{"compound": "Y3Ge5", "space_group": "Fdd2", "method": "ML-r²SCAN", "F_vib(600 K) [meV/atom]": -179}
{"compound": "CaSbO2I", "space_group": "Cmcm", "method": "ML-r²SCAN", "F_vib(600 K) [meV/atom]": -122}
{"compound": "MgBi6WO12", "space_group": "P-1", "method": "ML-r2SCAN+U", "F_vib(600 K) [meV/atom]": -106}
{"compound": "Na2NiO2", "space_group": "Cmc21", "method": "ML-r²SCAN", "F_vib(600 K) [meV/atom]": -63}
{"compound": "NaAg3Ir2O6", "space_group": "C2/m", "method": "ML-r²SCAN", "F_vib(600 K) [meV/atom]": -89}
{"compound": "BaCa2(PO4)2", "space_group": "R-3", "method": "ML-r²SCAN", "F_vib(600 K) [meV/atom]": -28}
{"compound": "V5Ge4", "space_group": "Pnma", "method": "ML-r²SCAN", "F_vib(600 K) [meV/atom]": -118}
{"compound": "VPd", "space_group": "Cmcm", "method": "ML-r²SCAN", "F_vib(600 K) [meV/atom]": -145}